In place of calculations or measurements, all entries below give a machine-learned model's estimate of what the named method would yield. Some random noise has been added.

As for the Cu(001)/wurtzite-type ZnO(10-10) stack with 0.50 ML of F between the layers (remark: not checked against measurements), the impurity-modified work of separation with ML-r2SCAN comes out at about 0.7 J/m².
The work of separation after relaxation for the Au(001)/aluminium diboride-type ScB2(10-11) interface after the addition of Si at 11.5 atoms per nm² (remark: not checked against measurements), according to ML-r2SCAN, is about 1.73 J/m².
The ML-r2SCAN+rVV10 data give the relaxed interfacial work of separation for Rh(001) deposited over Mn at an areal density of 12.7 nm^-2 on delafossite-type PtCoO2(01-12) (remark: this method has passed no lab check, and failed one on pairs that react) as about 4.21 J/m².
With the ML-r2SCAN functional, the relaxed film-substrate work of separation for an interface holding 8.8e14 atoms/cm² of B between Al(001) and rock salt-type HfC(110) (remark: not checked against measurements) works out to about 1.6 J/m2.
Note that the ML-r2SCAN+rVV10 work of adhesion (energy per area to part the interface into relaxed surfaces, leaving the impurity where the energy is lower) for the Cu(111)/HfO2(-111) (baddeleyite structure) junction incorporating a sheet density of 1.1e15 F atoms per cm² (remark: this method failed a lab check: a work of adhesion's change between two substrates) is 1.25 J/m2.
Checked the ML-r2SCAN relaxed adhesion energy (work per area to split the interface, minimized over which surface keeps the impurity) for an interface holding an amount of F equivalent to 0.17 ML between TiN(001) and ε-TaN-type TaN(10-11) (remark: not checked against measurements) and got 0.51 J/m2.
ML-r2SCAN relaxed separation work (lower of the values for leaving the impurity on the film or on the substrate) for Fe(110) bonded to CaO(001) (rock salt structure) with 8.8 atoms of Al per square nanometre in between (remark: not checked against measurements): 1.36 J/m2.
For a system consisting of an interface holding F impurities at 4.6e14 cm⁻² between Sn(100) and SnO2(101) (rutile structure) (remark: this method failed a lab check: a work of adhesion's change between two substrates), the ML-r2SCAN+rVV10 relaxed work of separation (impurity left on the energetically preferred surface) is 1.6 J/m2.
Result for Ga(010) in contact with rutile-type TiO2(110) across an interface containing S at 3/4 monolayer coverage (remark: not checked against measurements), ML-r2SCAN level, relaxed separation work (lower of the values for leaving the impurity on the film or on the substrate): about 0.8 J/m2.
Question: For the Co(0001)/ThO2(111) (fluorite structure) interface with 2.1e14 C atoms per square centimetre (remark: this method failed a lab check: a work of adhesion's change between two substrates), what is the relaxed work of separation in ML-r2SCAN+rVV10? Answer: 0.96 J/m2.
According to ML-r2SCAN+rVV10, the work of separation (relaxed, with the impurity staying on whichever surface gives the lower energy) for the Co(0001)-on-B-type pentoxide-type Ta2O5(100) interface carrying 8.7e14 atoms/cm² of O (remark: this method failed a lab check: a work of adhesion's change between two substrates) equals about 0.5 J/m².
If you need the relaxed work of adhesion for a layer of Ir(001) on a substrate of TiO2-ended BaTiO3(001) (cubic perovskite structure) with 1 ML of H sandwiched between them (remark: this method failed a lab check: a work of adhesion's change between two substrates), ML-r2SCAN+rVV10 gives 0.73 J/m2.
[ML-r2SCAN+rVV10] The work of separation (relaxed separated slabs minus the joined interface, per unit area, with the impurity on its preferred side) for MoO2(100) (tugarinovite structure) covered first with 10.4 atoms/nm² of Cr and then with Ag(001) (remark: this method has passed no lab check, and failed one on pairs that react) is 2.5 J/m2.
The ML-r2SCAN+rVV10 work of separation (relaxed separated slabs minus the joined interface, per unit area, with the impurity on its preferred side) for a film of Nb(110) on SrO-ended SrTiO3(001) (cubic perovskite structure) with B at 10.5 atoms per nm² at the interface (remark: this method failed a lab check: a work of adhesion's change between two substrates) is 1.6 J/m2.
Here the relaxed separation energy per unit area for the TiAl(101)-on-orthorhombic perovskite-type CaZrO3(001) interface carrying Cl at an areal density of 9.8 nm^-2 (remark: not checked against measurements) is given by ML-r2SCAN as 0.14 J/m².
The relaxed film-substrate work of separation for Pd(001) on C-ended tungsten carbide-type WC(0001) with 8.0 O atoms per square nanometre between them (remark: this method has passed no lab check, and failed one on pairs that react), according to ML-r2SCAN+rVV10, is about 1.2 J/m².
With exchange and correlation described by ML-r2SCAN, the work of separation (relaxed, with the impurity staying on whichever surface gives the lower energy) for Ag(001)/rock salt-type ZrN(001) with 1.1e15 atoms/cm² of Zr between film and substrate (remark: not checked against measurements) is 2.2 J/m2.
